Values estimated by a neural network for real and hypothetical materials:

## Y3AlZnAgSe9 [Cm], Ag on Zn's site
ML-r2SCAN+rVV10 with HSE06 band edges results
remark: further charges may be stable
acceptor ionization energy (−/0): 0.43 eV

## AlSeBr [Pbca]
an ML model of a calculation of effective masses (r2SCAN on HSE06+D3's structure, without spin-orbit coupling) results
mean hole effective mass mh*: 3.11 m0

## AgNbO3/SrTi0.75Ge0.25O3 heterostructure, pseudomorphic on YScO3(001)
an ML model of a dielectric-dependent hybrid + spin-orbit coupling results
remark: this method failed a lab check
band offset VBM(AgNbO3) − VBM(SrTi0.75Ge0.25O3): 0.61 eV

## cubic TaC(100) deposited on monoclinic CoGe(100), lattice match 4
ML-r2SCAN+rVV10 results
remark: this method failed a lab check
W_sep: 2.42 J/m^2

## largely disordered Sb gate electrode on a-Al2O3
ML-r2SCAN results
remark: a learned potential made the glass; this method failed a lab check
metal gate effective work function: 4.46 eV

## In0.25Al0.75As0.5625P0.4375/In0.25Al0.6875Ga0.0625P heterostructure, pseudomorphic on GaAs(001)
ML-HSE06 + spin-orbit coupling results
remark: this method failed a lab check
band offset CBM(In0.25Al0.6875Ga0.0625P) − CBM(In0.25Al0.75As0.5625P0.4375): -0.18 eV

## KLiH2C6N8O2 [P21/c]
ML-r2SCAN results
ΔHf: -0.22 eV/atom

## In0.25Ga0.75P/Al0.125Ga0.875As0.9375Sb0.0625 heterostructure, pseudomorphic on GaAs0.375Sb0.625(001)
ML-HSE06 + spin-orbit coupling results
remark: this method failed a lab check
band offset CBM(Al0.125Ga0.875As0.9375Sb0.0625) − CBM(In0.25Ga0.75P): -0.20 eV